A fitted model's guesses for real and hypothetical materials (not first-principles results):

When the Cd impurity in HCP Co at T = 500 K is calculated with ML-r²SCAN, the GB segregation free energy is -0.6 eV. We ran ML-r²SCAN on magnesium in nickel at 750 K and found that its GB segregation free energy is -0.6 eV. When potassium in ruthenium at 800 K is calculated with ML-r²SCAN, the GB segregation free energy is -1.7 eV. We ran ML-r²SCAN on the Mo impurity in HCP Co at T = 600 K and found that its GB segregation free energy is -0.3 eV. When lithium in copper at 450 K is calculated with ML-r²SCAN, the GB segregation free energy is -0.3 eV. When O in Ti at 500 K is calculated with ML-r²SCAN, the GB segregation free energy is -0.1 eV. We ran ML-r²SCAN on Bi in hcp Co at 650 K and found that its GB segregation free energy is -1.0 eV. When Ba in Al at 550 K is calculated with ML-r²SCAN, the GB segregation free energy is -2.2 eV. When titanium in nickel at 500 K is calculated with ML-r²SCAN, the GB segregation free energy is -0.4 eV. We ran ML-r²SCAN on nitrogen in tantalum at 500 K and found that its GB segregation free energy is -1.3 eV. We ran ML-r²SCAN on phosphorus in aluminum at 750 K and found that its GB segregation free energy is -0.6 eV. When barium in platinum at 900 K is calculated with ML-r²SCAN, the GB segregation free energy is -1.9 eV. We ran ML-r²SCAN on Y in Cu at 650 K and found that its GB segregation free energy is -1.4 eV. We ran ML-r²SCAN on Mn in Pd at 450 K and found that its GB segregation free energy is 0.0 eV. We ran ML-r²SCAN on calcium in tantalum at 400 K and found that its GB segregation free energy is -1.2 eV. We ran ML-r²SCAN on iodine in molybdenum at 900 K and found that its GB segregation free energy is -1.7 eV. We ran ML-r²SCAN on the Te impurity in HCP Co at T = 500 K and found that its GB segregation free energy is -0.8 eV. We ran ML-r²SCAN on C in Pt at 550 K and found that its GB segregation free energy is -0.4 eV. When rhodium in ruthenium at 600 K is calculated with ML-r²SCAN, the GB segregation free energy is -0.2 eV. We ran ML-r²SCAN on niobium in platinum at 550 K and found that its GB segregation free energy is -0.1 eV. We ran ML-r²SCAN on Sr in Co at 800 K and found that its GB segregation free energy is -2.0 eV. When O in Pt at 400 K is calculated with ML-r²SCAN, the GB segregation free energy is -0.6 eV. When La in Ni at 650 K is calculated with ML-r²SCAN, the GB segregation free energy is -2.2 eV. We ran ML-r²SCAN on rhodium in copper at 900 K and found that its GB segregation free energy is -0.1 eV.